Surrogate-model predictions

Within ML-estimated HSE06, Li on Zn's site next to Ti on Zn's site in crystalline InGaZnO4, with Ga and Zn ordered in rows is found to have a binding energy with the Fermi level at the conduction band's bottom of 0.88 eV.

Within estimated HSE06, the Be_C-Ni_i pair in 4H-SiC (remark: shallow levels aren't counted) is found to have a transition level above valence band (+2/+1) of 0.09 eV.

A complex of C at a Zn site and a Cr_i interstitial in zinc-blende ZnS (space group F-43m) was studied in ML-predicted HSE06 (remark: shallow levels aren't counted), where its CBM-referenced depth of ε(0/-1) equals 0.81 eV.

Within ML-estimated HSE06, an empty O lattice site next to interstitial Cu in monoclinic HfO2 (remark: shallow levels aren't counted) is found to have a ε(+1/0) above the valence band maximum of 4.88 eV.

Within estimated HSE06, Ca on Be's site next to Mg on Be's site in wurtzite BeO is found to have a binding energy of the neutral pair of 0.03 eV.

The nearest-neighbour configuration of Li at a site normally held by Ge and the Zn-on-Ge substitution in germanium was studied in ML-HSE06 (remark: shallow levels aren't counted), where its energy of the -1/-2 transition above the valence band top equals 0.2 eV.

A nearest-neighbor pair of interstitial O and Ga on the N site in β-Si3N4 was studied in ML-HSE06 (remark: shallow levels aren't counted), where its +3/+2 level, VBM-referenced equals 0.25 eV.

Within ML-predicted HSE06, the Ta_Ti substitutional defect immediately neighbouring interstitial Cu in anatase TiO2 is found to have a stabilization energy of the pair in Ta_Ti(+1) + Cu_i(+3) → Ta_Ti–Cu_i(+4) of -0.26 eV.

A single Ni interstitial in the first coordination shell of O at a site normally held by As in zinc-blende GaAs was studied in ML-estimated HSE06, where its binding energy in the neutral charge state equals 0.57 eV.

Cu on Zn's site next to Mn on Zn's site in zincite (ZnO) was studied in ML-estimated HSE06 (remark: shallow levels aren't counted), where its +2/+1 level, VBM-referenced equals 0.23 eV.

One N atom in an interstitial position paired with the O_C substitutional defect at nearest-neighbour distance in diamond (C) was studied in surrogate HSE06 (remark: shallow levels aren't counted), where its transition level above valence band (+1/0) equals 1.8 eV.

Within ML-estimated HSE06, N on Ge's site next to interstitial Be in zinc-blende SiGe (an ordered alloy) is found to have a binding energy of the +1 complex of 1.73 eV.

Within ML-estimated HSE06, strontium in place of one gallium atom paired with a V_As vacancy in CuAu-I ordered InGaAs2 (space group P-4m2) (an ordered alloy) is found to have a binding energy in the neutral charge state of 1.64 eV.

A nearest-neighbor pair of a nickel interstitial and arsenic at a nitrogen site in α-GaN was studied in ML-HSE06 (remark: shallow levels aren't counted), where its +1/0 transition level relative to the CBM (downward) equals 1.31 eV.

A nearest-neighbor pair of Ga substituting for Al and Be substituting for Al in rhombohedral LaAlO3 was studied in ML-predicted HSE06, where its equilibrium binding energy at mid-gap equals 0.06 eV.

Within surrogate HSE06, the nearest-neighbour pair of the Al interstitial and Sn substituting for Al in alpha-Al2O3 (space group R-3c) is found to have a binding energy at E_F = mid-gap of -0.32 eV.

The Ag_Si-Al_Si pair in sinoite (Si2N2O) was studied in ML-predicted HSE06, where its binding energy of the neutral pair equals 0.79 eV.

The nearest-neighbour configuration of a single Fe interstitial and interstitial Mn in hexagonal La2O3 (space group P-3m1) was studied in ML-HSE06 (remark: shallow levels aren't counted), where its transition level above valence band (+5/+4) equals 1.83 eV.

Be on Si's site next to N on O's site in alpha-quartz SiO2 (space group P3221) was studied in estimated HSE06, where its energy lowering upon pairing, Be_Si(-1) + N_O(0) → Be_Si–N_O(-1) equals 1.72 eV.

Within surrogate r2SCAN, vacancy-mediated Au diffusion in Rh (space group Fm-3m) (fcc, on Rh's site, paired with a vacancy of Rh) is found to have an energy barrier for diffusion (excluding formation) of 1.79 eV.

An empty P lattice site as a nearest neighbour of an extra Cr atom between lattice sites in zinc-blende InP was studied in ML-predicted HSE06, where its binding energy for v_P(+1) + Cr_i(+1) → v_P–Cr_i(+2) equals 0.65 eV.

The first-neighbour pair formed by the Y_Zr substitutional defect and P at a site normally held by O in monoclinic ZrO2 was studied in ML-HSE06 (remark: shallow levels aren't counted), where its transition level above valence band (+2/+1) equals 2.69 eV.

The B_Ga-V_Ga pair in monoclinic Ga2O3 was studied in surrogate HSE06 (remark: shallow levels aren't counted), where its transition level below conduction band (-2/-3) equals 1.97 eV.

A C_i interstitial paired with a Mn interstitial in diamond cubic Si was studied in ML-estimated HSE06 (remark: shallow levels aren't counted), where its energy of the 0/-1 transition above the valence band top equals 1.04 eV.